ML estimates for possibly hypothetical materials (not first-principles results).

Crystal  Symmetry  Functional  ρ(300 K) [μΩ·cm]
rhombohedral HfW$_{2}$Ni$_{9}$  R$\bar{3}$m, no. 166  ML-r²SCAN  35.9
cubic InPd$_{2}$P  Fm$\bar{3}$m, no. 225  ML-r²SCAN  31.7
tetragonal Zr$_{2}$Fe$_{14}$Co$_{11}$  P4/mbm, no. 127  ML-PBEsol  16.2
Ni2TiGe  Fm-3m  ML-PBEsol  84
Sr2LaHfCu2Ir  P4/mmm  ML-r²SCAN  42.4
In15Ir3Pt2  Cmcm  ML-PBEsol  42.0
Ti5CN4  R-3m  ML-r²SCAN  20.1
cubic OAl  Pm$\bar{3}$m, no. 221  ML-PBEsol  12.0
rhombohedral Mg$_{4}$NbRh$_{4}$Ga  R$\bar{3}$m, no. 166  ML-PBEsol  21.7
Zn9Fe53Pt6Rh  R32  ML-PBEsol+SOC  27.4
tetragonal Ba$_{4}$BiSbN  I4mm, no. 107  ML-PBEsol  110
tetragonal ScAg$_{2}$SnTe$_{2}$Au$_{2}$  I4/mmm, no. 139  ML-r²SCAN  45.7
CaAu2Sn2  P4/nmm  ML-PBEsol+SOC  25.4
CaAl  Cmcm  ML-PBEsol+SOC  30.7
orthorhombic Mg$_{4}$Co$_{3}$Pt$_{9}$  Cmcm, no. 63  ML-r²SCAN  18.2
orthorhombic MnPt$_{5}$  Cmmm, no. 65  ML-PBEsol  13.2